Machine-learned estimates follow: all values approximate what the named method would give, and none is a calculation or measurement. Some random noise has been added.

System: Zn(0001) on rutile-type SiO2(100) with C at 10.8 atoms per nm² where the two meet (remark: this method failed a lab check: a work of adhesion's change between two substrates); functional: surrogate r2SCAN+rVV10; work of separation: about 0.21 J/m2.
Surrogate HSE06 predicts the full dissociation energy (cost of separating the cluster into a vacancy and individual dopants, all neutral) for the vacancy-centred Sn4V cluster in germanium to be 2.05 eV.
If you need the relaxed separation energy per unit area for a layer of Ni(001) on a substrate of RuO2(110) (rutile structure) with S at a dose of 2.6e14 cm^-2 sandwiched between them (remark: not checked against measurements), surrogate r2SCAN gives 1.3 J/m2.
The capture energy (drop in energy on adding one neutral interstitial to the neutral cluster) for interstitial F added to a cluster of four Sn substituted next to a vacancy in Ge, according to surrogate HSE06, is about 1.44 eV.
Method: surrogate HSE06; property: binding energy (neutral pair relative to its separate neutral parts, positive if bound); structure: an added C atom on top of the layer paired with Mg at a site normally held by Te at nearest-neighbour distance in monolayer MoTe2; value: 2.06 eV.
Turning to the Li_i defect paired with substitutional Ru on the Ge site at nearest-neighbour distance in germanium, the surrogate HSE06 neutral binding energy (referenced to the two isolated neutral defects, positive if pairing is favoured) amounts to 1.3 eV.
Based on surrogate r2SCAN, the energy of segregation (dopant at the optimal interface site minus dopant in the semiconductor) for one C atom in place of a host Si atom at the interface of Si(001) with an overlayer of Pd2As (relaxed from COD 9012381) (remark: an idealized interface) is estimated at -0.46 eV.
Turning to one Zr atom in an interstitial position attached to a vacancy with two Si on neighbouring lattice sites in Ge (Fd-3m), the surrogate HSE06 interstitial detachment energy (cost of moving the added interstitial far from the cluster, all species neutral) amounts to 3.2 eV.
The surrogate HSE06 data give the neutral complex binding energy for Te substituting for S immediately neighbouring the Li adatom in monolayer WS2 as 0.31 eV.
Checked the surrogate r2SCAN bulk-to-interface segregation energy for an interstitial Sc atom at the junction of Sc and Si(001) (remark: an idealized interface) and got -1.87 eV.
Going by surrogate HSE06, the overall binding energy for a cluster of one Mg and three Sn substituted next to a vacancy in germanium (remark: all defects neutral) should be 3.28 eV.
Surrogate HSE06 | the first-neighbour pair formed by the Cl-on-O substitution and interstitial Li in rutile GeO2 | complex binding energy (sum of the two neutral formation energies minus that of the neutral pair) | about -0.1 eV
The film-substrate work of separation (including relaxation, with the impurity remaining on the surface where it is more stable) obtained with surrogate r2SCAN+rVV10 for the interface between NiAl(110) and Li2O(110) (antifluorite structure) containing 5.7 atoms of Si per square nanometre (remark: this method failed a lab check: a work of adhesion's change between two substrates) is about 1.6 J/m².
Estimated relaxed work of separation (impurity left on the energetically preferred surface) for a film of Pb(111) on Ti-ended 211 MAX-type Ti2AlC(0001) with a sheet density of 4.1e14 S atoms per cm² at the interface (remark: not checked against measurements) (surrogate r2SCAN): 0.81 J/m².
Going by surrogate HSE06, the pair binding strength (energy by which the neutral pair lies below its separate neutral constituents) for the first-neighbour pair formed by one Li atom in place of a host Ti atom and Pt occupying one Ti site in TiO2 (P42/mnm) should be 0.5 eV.
Within the surrogate r2SCAN approximation, the energy of segregation (dopant at the optimal interface site minus dopant in the semiconductor) for the H_i defect placed at the amorphous Dy0.6Hf0.4O1.7-on-SiGe3(001) interface (remark: an idealized interface; a learned potential made the glass) takes the value -2.70 eV.
Using surrogate r2SCAN, we find that the bulk-to-interface transfer energy (dopant energy at the best interface site minus that in the semiconductor) for an interface between Ti5Si3 and Ge(110) containing an extra Pt atom between lattice sites (remark: an idealized interface) is about -2.7 eV.
